Estimates from a network trained on simulations for materials that may not exist.

formula & method & remark & conduction band offset (Si$_{0.9375}$Sn$_{0.0625}$ relative to Si$_{0.71875}$Ge$_{0.28125}$) [eV] \\
\hline
Si0.71875Ge0.28125/Si0.9375Sn0.0625 on Ge(001) & ML-HSE06 + SOC & this method failed a lab check & -0.09 \\